Formula & Symmetry & Functional & Estimated band gap [eV] \\
\hline
KMg$_3$(HTaO$_4$)$_2$(TaO$_4$) & P1 & ML-HSE & 5.4 \\
Li$_3$SnO$_4$ & P2/c & ML-HSE & 2.2 \\
Ba2InNbO6 & P4/mmm & ML-HSE & 3.3 \\
RbBaNbO$_4$ & Pnma & ML-HSE & 6.0 \\
tetragonal Zn11K & I4_1/amd, tetragonal & ML-HSE & 0.0 \\
Cs$_2$LiF$_3$ & C2/m & ML-HSE & 7.8 \\
HgZrI$_6$ & Cm & ML-HSE & 2.3 \\
ZnMnO2 & P3m1 & ML-G0W0 with spin-orbit coupling & 1.8 \\
LaZrNi$_2$Sb$_2$ & I-42d & ML-HSE & 0.0 \\
W$_3$Te$_2$ & Pm & ML-HSE & 0.0 \\
Rb$_2$BeCl$_4$ & R3 & ML-HSE & 6.7 \\
Ca$_4$LaY$_7$O$_{16}$ & C2/m & ML-HSE & 5.1 \\
RbPb$_2$P$_5$O$_{15}$ & Pc & ML-HSE & 6.1 \\
Gd$_2$HfZrO$_7$ & P1 & ML-HSE & 5.8 \\
U$_5$CdAs$_4$ & R-3m & ML-HSE & 0.0 \\
La2TiO5 & C2/m & ML-GW (G0W0 from r²SCAN) & 5.3 \\
CaMgPtSn & Amm2 & ML-HSE & 0.0 \\
K2CuSiS4 & C2/c & ML-HSE & 1.3 \\
Rb$_4$ZnPbBr$_7$Cl & P422 & ML-HSE & 4.1 \\
Ba$_3$Ag$_2$S$_4$ & C2/m & ML-HSE & 2.5 \\
BeGeAsP & I2$_1$2$_1$2$_1$ & ML-evGW0 & 1.6 \\
InTa5S8 & C2/m & ML-HSE & 0.0 \\
HgCdSbBr & Pmma & ML-HSE & 1.6 \\
La$_2$PtO$_5$ & C2/c & ML-HSE & 2.7 \\